Machine-learning estimates, not calculations

Q: What does ML-HSE06 give for W on the Ga site paired with a Ga vacancy carrying total charge 0 in GaSb (zinc-blende)?
A: The rate-limiting migration barrier is 1.95 eV.

Q: What does ML-estimated r2SCAN give for Mn(i) carrying total charge 0 in 4H-SiC?
A: The kinetic barrier to long-range diffusion is 2.43 eV.

Task: estimate the surrogate r2SCAN result for diffusing Ge interstitials in charge state +4 in zinc-blende CdTe.
Answer: diffusion barrier 1.25 eV

Q: What does surrogate r2SCAN give for diffusing S interstitials, q = +2 in Y2O3 (bixbyite)?
A: The diffusion barrier is 1.61 eV.

Task: estimate the ML-predicted r2SCAN result for B_N bound to a nearest-neighbour N vacancy in TiN (Fm-3m) (rock-salt).
Answer: energy barrier for diffusion (excluding formation) 3.95 eV

Q: What does ML-predicted r2SCAN give for P_int in charge state +3 in bixbyite In2O3?
A: The migration barrier is 1.61 eV.

Q: What does surrogate r2SCAN give for the interstitial Lu atom with charge +1 in ZnSe (F-43m) (zinc-blende)?
A: The migration enthalpy is 1.14 eV.

Q: What does surrogate r2SCAN give for the interstitial Lu atom with charge +3 in hexagonal La2O3?
A: The energy barrier for diffusion (excluding formation) is 1.58 eV.

Task: estimate the ML-estimated r2SCAN result for P in interstitial configuration in the +1 charge state in GaN (wurtzite).
Answer: migration barrier 1.21 eV

Q: What does estimated r2SCAN give for Mo(i) carrying total charge +3 in Cu2O (Pn-3m) (cuprite)?
A: The migration barrier is 0.93 eV.

Q: What does ML-predicted r2SCAN give for Ga_int carrying total charge +3 in BeO (P63mc) (wurtzite)?
A: The energy barrier for diffusion (excluding formation) is 1.67 eV.

Q: What does surrogate r2SCAN give for B_N + V_N complex in ZrN (Fm-3m) (rock-salt)?
A: The diffusion barrier is 4.16 eV.

Q: What does ML-HSE06 give for Li migration by the vacancy mechanism in BAs (F-43m) (zinc-blende, on B's site, paired with a vacancy of B, charge +1)?
A: The migration barrier is 3.13 eV.

Q: What does surrogate HSE06 give for interstitial Y, q = +3 in InGaAs2 (P-4m2) (ordered zinc-blende)?
A: The rate-limiting migration barrier is 1.44 eV.

Task: estimate the estimated HSE06 result for Ni atom at an interstitial site in charge state +1 in GaP (F-43m) (zinc-blende).
Answer: migration barrier 0.37 eV

Q: What does ML-estimated r2SCAN give for the Be_Zr–V_Zr complex in the -6 charge state in ZrO2 (P21/c) (monoclinic)?
A: The migration enthalpy is 1.8 eV.

Task: estimate the estimated HSE06 result for O-site C with an adjacent O vacancy [+2] in GeO2 (P3121) (α-quartz).
Answer: kinetic barrier to long-range diffusion 2.73 eV

Task: estimate the ML-estimated r2SCAN result for Ge on Sn moving with a neighbouring V_Sn in charge state -4 in SnO2 (rutile).
Answer: migration barrier 2.31 eV

Task: estimate the ML-predicted r2SCAN result for mobile interstitial Cu [+3] in TiO2 (rutile).
Answer: kinetic barrier to long-range diffusion 0.44 eV

Q: What does ML-estimated HSE06 give for Se atom at an interstitial site, q = +6 in HfSiO4 (I41/amd) (zircon-type)?
A: The hopping barrier for long-range diffusion is 2.44 eV.

Q: What does ML-predicted r2SCAN give for migration of interstitial Si in WSe2 (P63/mmc) (bulk 2H, charge -2)?
A: The migration energy is 1.28 eV.

Task: estimate the ML-estimated r2SCAN result for Ag_C–V_C pair carrying total charge -2 in C (diamond-cubic).
Answer: hopping barrier for long-range diffusion 8.94 eV

Task: estimate the ML-r2SCAN result for F in interstitial configuration in TiSi2 (C54).
Answer: migration barrier 0.83 eV

Q: What does ML-predicted r2SCAN give for I on the As site paired with a As vacancy in the -1 charge state in AlAs (F-43m) (zinc-blende)?
A: The migration barrier is 3.13 eV.

Task: estimate the surrogate r2SCAN result for Ag migration by the interstitial mechanism in HfO2 (Pca21) (polar orthorhombic, charge +2).
Answer: hopping barrier for long-range diffusion 1.71 eV

Task: estimate the estimated r2SCAN result for C migration by the interstitial mechanism in MgO (Fm-3m) (rock-salt, charge -2).
Answer: activation energy for migration 2.16 eV

Task: estimate the surrogate r2SCAN result for Pd_Ir + V_Ir complex in Ir (fcc).
Answer: hopping barrier for long-range diffusion 2.48 eV

Task: estimate the surrogate r2SCAN result for the Ni_Si-V_Si pair in fluorite-type CoSi2.
Answer: kinetic barrier to long-range diffusion 1.72 eV

Task: estimate the estimated r2SCAN result for interstitially diffusing F in the +1 charge state in Ge (diamond-cubic).
Answer: activation energy for migration 1.22 eV

Q: What does ML-r2SCAN give for the +2 state of diffusing Cd interstitials in bulk hexagonal BN?
A: The diffusion barrier is 0.26 eV.

Task: estimate the ML-r2SCAN result for Ga_i [+3] in bulk 2H-MoS2.
Answer: migration energy 1.11 eV

Task: estimate the ML-HSE06 result for substitutional C on the Te sublattice diffusing with a Te vacancy in the +2 charge state in ZnTe (F-43m) (zinc-blende).
Answer: energy barrier for diffusion (excluding formation) 1.71 eV